Estimated by a model fitted to DFT

P4/mmm CuAu(001) on Pnma NiSi(001)
functional: ML-estimated r2SCAN+rVV10
work of separation: 3.66 J/m2

Al(100)/Ti2GaC(0001) interface
functional: ML-estimated r2SCAN+rVV10
work of separation: 4.04 J/m2